Properties predicted by machine learning for materials that may not exist (not simulated directly)

In3Na2Ni2PZn (space group P1) was studied in ML-r2SCAN+rVV10, where its plasma energy equals 3.6 eV.
Within ML-DFT (r2SCAN), B2Co2MgPd3 (space group P-4) is found to have a plasma energy of 2.9 eV.
Within ML-DFT (r2SCAN), BeCoPd5Zn4 (space group Pmma) is found to have a plasma energy of 4.3 eV.
Within ML-r2SCAN+rVV10, K2NpS4U (space group P2/m) is found to have a plasma energy of 0.7 eV.
La5AuTe4 (space group I4/m) was studied in ML-DFT (r2SCAN), where its plasma energy equals 1.6 eV.
Within ML-DFT (r2SCAN), Au5GeSr2 (space group P1) is found to have a plasma energy of 3.4 eV.
GaMg2Ti8 (space group C2/m) was studied in ML-DFT (r2SCAN), where its plasma energy equals 1.5 eV.
Within ML-r2SCAN, from the Fermi surface, Zr6Ni16Ge7 (space group Fm-3m) is found to have a mean plasma energy ħω_p of 2.0 eV.
CaIn4Y5 (space group P4/mmm) was studied in ML-DFT (r2SCAN), where its plasma energy equals 2.5 eV.
Al2Pt5Sr (space group Immm) was studied in ML-DFT (r2SCAN), where its plasma energy equals 4.5 eV.
Within ML-DFT (r2SCAN), AlMg2Re3Ru3Si6 (space group P-4m2) is found to have a plasma energy of 2.2 eV.
Ge7Hf4In (space group P1) was studied in ML-DFT (r2SCAN), where its plasma energy equals 2.9 eV.
Al3CuMo3TlZr6 (space group P-3m1) was studied in ML-DFT (r2SCAN), where its plasma energy equals 2.7 eV.
VHfPdGe (space group F-43m) was studied in ML-DFT (r2SCAN), where its plasma energy equals 2.4 eV.
Within ML-DFT (r2SCAN), LaCo2Si (space group Cmcm) is found to have a plasma energy of 2.5 eV.
Ag2CaSn (space group R-3m) was studied in ML-DFT (r2SCAN), where its plasma energy equals 4.6 eV.